Properties predicted by machine learning for real and hypothetical materials

With ML-r2SCAN+rVV10 with HSE06 band edges, we obtain for monolayer α-In2Se3 (octahedral In down) on Mg(0001) (remark: this method failed a lab check) an n-type barrier height of -0.3 eV.
Calculations on 1L α-In2Se3 (octahedral In down) contacted by Pd(111) with ML-r2SCAN+rVV10 with HSE06 band edges (remark: this method failed a lab check) yield an n-type barrier height of -0.2 eV.